Rb2TiO3 [P321] | ML-r²SCAN | predicted band gap: 4.30 eV
Sn2SO5 [No. 14] | ML-r2SCAN+rVV10 | predicted band gap: 3.74 eV